A fitted model's guesses for materials that may not exist (not calculations).

Mg2Sc3VS8 (space group R-3m)
functional: ML-r2SCAN
in-plane electron effective mass m*ab: 3.0 m0

CeRu4B4 (space group I41/acd)
functional: ML-r2SCAN
figure of merit ρλ along the optimal transport axis: 79 ×10⁻¹⁶ Ω m²